Estimated by a model fitted to DFT

| formula | space group | system | theory | remark | result |
|---|---|---|---|---|---|
| wurtzite aluminium nitride | - | O substituting for N next to Sn substituting for Al (O<sub>N</sub>–Sn<sub>Al</sub>) | ML-DFT-HSE06 | shallow levels aren't counted | transition level above valence band (0/-2) 5.26 eV |
| monoclinic hafnium(IV) oxide | - | S substituting for O next to a Be interstitial (S<sub>O</sub>–Be<sub>i</sub>) | surrogate DFT-HSE06 | shallow levels aren't counted | transition level above valence band (+4/+2) 1.56 eV |
| alpha-Al2O3 | R-3c | Ga on Al's site next to Li on Al's site | ML-predicted DFT-HSE06 | shallow levels aren't counted | transition level above valence band (0/-1) 1.19 eV |
| A-type lanthanum sesquioxide | - | Ni substituting for La next to a Mn interstitial (Ni<sub>La</sub>–Mn<sub>i</sub>) | ML-estimated DFT-HSE06 | shallow levels aren't counted | transition level above valence band (+2/+1) 2.4 eV |